monoclinic Cs$_{3}$F$_{8}$K$_{3}$Np$_{2}$O$_{4}$ in Pm, #6 by ML-DFT-HSE06 => clamped-ion dielectric permittivity ε(∞) 2.38